Surrogate-model predictions for real and hypothetical materials:

With ML-HSE06+SOC, we obtain for ZnSe/InP on GaAs(001) (remark: this method failed a lab check) a conduction-band offset (second layer minus the first layer) of -0.32 eV. Calculations on the (001) surface of Hf4Au3Ga [Pmmm] with ML-RPBE yield a N<sub>2</sub> adsorption energy using the revised PBE functional of Hammer, Hansen and Nørskov of -1.70 eV. With ML-DFT (r2SCAN), we obtain for K2NdSb5Te7Se3 [P21/c] an enthalpy of formation of -0.65 eV per atom. With ML-hybrid DFT (HSE06), we obtain for the (20-1) surface of Na2Li2S3 [C2/m] (from the bulk band edges) an ionisation energy of 4.29 eV.